ML estimates:

- CuPd(110) on CaO(001) (rock salt structure): ML-r2SCAN+rVV10 (remark: this method failed a lab check) interfacial work of separation 1.11 J m⁻²
- SnHf4Ge3S16 (P3m1): ML-r2SCAN+rVV10, quasi-harmonic to first order average linear CTE at 300 K (r2SCAN) 9.9 ppm/°C